ML-r2SCAN+U on a learned potential's paths predicts that Mg vacancy migration in Mg3Cu9O20 (P1, no. 1) (ion charge: 2, path: the easiest) has a migration barrier E_m of 1.53 eV. ML-HSE06 on a learned potential's paths predicts that K vacancy migration in KCaAs3O9 (P-6c2, no. 188) (ion charge: 1, path: the easiest) has a migration barrier E_m of 0.85 eV. ML-HSE06 on a learned potential's paths predicts that O vacancy migration in CdSO4 (P2/c, no. 13) (ion charge: -2, path: the easiest) has a migration barrier E_m of 0.72 eV. ML-r2SCAN on a learned potential's paths gives Ga vacancy migration in Ba5Pt2Ga2O5 (P4/mmm, no. 123) (path: the easiest) a migration barrier E_m of 2.01 eV. ML-HSE06 on a learned potential's paths gives Fe vacancy migration in Fe2GeO4 (Pnma, no. 62) (ion charge: 2, path: the easiest) a migration barrier E_m of 0.83 eV. ML-r2SCAN on a learned potential's paths gives Si migration by the interstitial mechanism in Mg3Si4Al (P4/mmm) (path: the easiest) a migration barrier E_m of 0.30 eV. ML-r2SCAN+rVV10 on a learned potential's paths gives Zn migration by the interstitial mechanism in ZnGa2SnAs4 (I-42m) (charge: 2, path: the easiest) a migration barrier E_m of 0.64 eV. ML-r2SCAN on a learned potential's paths gives Hg diffusing interstitially in Hg2CdTe3 (Cc, no. 9) (ion charge: 1, path: the easiest) a migration barrier E_m of 0.49 eV. ML-r2SCAN+rVV10 on a learned potential's paths predicts that O diffusing interstitially in Cd4TeO3 (P-43m, no. 215) (path: the easiest) has a migration barrier E_m of 0.89 eV. ML-HSE06 on a learned potential's paths predicts that Y migration by the vacancy mechanism in YInO3 (Pnma) (charge: 3, path: the easiest) has a migration barrier E_m of 2.78 eV. ML-HSE06 on a learned potential's paths predicts that Sn diffusing interstitially in SnSb4O7 (P-3m1, no. 164) (ion charge: 2, path: the easiest) has a migration barrier E_m of 0.64 eV. ML-HSE06 on a learned potential's paths predicts that O vacancy migration in RaSr3Ti4O12 (P4/mmm, no. 123) (ion charge: -2, path: the easiest) has a migration barrier E_m of 0.56 eV. ML-r2SCAN on a learned potential's paths gives Rb migration by the vacancy mechanism in Rb2La2(SeO3)3F2 (Cm) (charge: 1, path: the easiest) a migration barrier E_m of 0.65 eV. ML-r2SCAN on a learned potential's paths gives Al vacancy migration in Mo2RuAl (P-1, no. 2) (path: the easiest) a migration barrier E_m of 1.39 eV. ML-HSE06 on a learned potential's paths gives Mg vacancy migration in MgSi2O5 (Cmcm, no. 63) (ion charge: 2, path: the easiest) a migration barrier E_m of 1.23 eV. ML-r2SCAN on a learned potential's paths predicts that Fe migration by the interstitial mechanism in Fe3Ni (Pm-3n) (path: the easiest) has a migration barrier E_m of 0.28 eV. ML-r2SCAN on a learned potential's paths gives N migration by the interstitial mechanism in Y4P3N (P-43m) (path: the easiest) a migration barrier E_m of 1.18 eV. ML-r2SCAN on a learned potential's paths gives Sr vacancy migration in apatite-type Sr5(PO4)3F (ion charge: 2, path: the easiest) a migration barrier E_m of 1.75 eV. ML-r2SCAN on a learned potential's paths gives H vacancy migration in C20H22N8Pd (P-43n, no. 218) (ion charge: 3, path: the easiest) a migration barrier E_m of 0.74 eV. ML-r2SCAN on a learned potential's paths gives Mg diffusing interstitially in Mg5In2 (Ibam, no. 72) (path: the easiest) a migration barrier E_m of 0.13 eV. ML-r2SCAN on a learned potential's paths gives La vacancy migration in LaTaO4 (I41/amd, no. 141) (ion charge: 3, path: the easiest) a migration barrier E_m of 2.06 eV. ML-r2SCAN on a learned potential's paths gives K migration by the vacancy mechanism in K2TiW3O12 (R-3m) (charge: 2, path: the easiest) a migration barrier E_m of 1.38 eV. ML-r2SCAN on a learned potential's paths gives Pt diffusing interstitially in Sc4Pt3Ge (R-3m, no. 166) (path: the easiest) a migration barrier E_m of 0.59 eV. ML-HSE06 on a learned potential's paths predicts that Cu vacancy migration in Cu2MgWSe4 (Pmn21, no. 31) (ion charge: 1, path: the easiest) has a migration barrier E_m of 0.74 eV. ML-r2SCAN on a learned potential's paths predicts that Cu migration by the interstitial mechanism in CaCu2AgAl2 (Cmmm) (path: the easiest) has a migration barrier E_m of 0.31 eV. ML-r2SCAN+rVV10 on a learned potential's paths predicts that Rb vacancy migration in RbLaHgS3 (Cmcm, no. 63) (ion charge: 1, path: the easiest) has a migration barrier E_m of 0.85 eV. ML-r2SCAN on a learned potential's paths predicts that Zn vacancy migration in ZnTa2O6 (P-1, no. 2) (ion charge: 2, path: the easiest) has a migration barrier E_m of 1.11 eV. ML-r2SCAN on a learned potential's paths gives C migration by the vacancy mechanism in Co3SiC (Pm-3m) (path: the easiest) a migration barrier E_m of 1.95 eV. ML-r2SCAN on a learned potential's paths gives N vacancy migration in Ti7ZrN8 (Fm-3m, no. 225) (path: the easiest) a migration barrier E_m of 3.32 eV. ML-HSE06 on a learned potential's paths gives Li vacancy migration in Li8TaSb7S24 (R3, no. 146) (ion charge: 1, path: the easiest) a migration barrier E_m of 0.74 eV. ML-r2SCAN on a learned potential's paths predicts that K vacancy migration in KBaAu4 (P6/mmm, no. 191) (path: the easiest) has a migration barrier E_m of 0.88 eV. ML-r2SCAN on a learned potential's paths gives Hg vacancy migration in NaBiHgF6 (P3, no. 143) (ion charge: 2, path: the easiest) a migration barrier E_m of 1.65 eV.